Rough figures, taken from calculations and perturbed at random

## monoclinic hafnia (P2$_{1}$/c), Li at an interstitial site complexed with Ba substituting for Hf ($\mathrm{Li_{i}}$–$\mathrm{Ba_{Hf}}$)
approximate HSE06 hybrid DFT results
remark: at or just beyond a band edge in HSE06
E(-1/-3) - E$_{VBM}$: 5.63 eV

## corundum (aluminum oxide), oxygen divacancy (VO–VO)
approximate HSE06 hybrid DFT results
E(+1/0) - E$_{VBM}$: 4.16 eV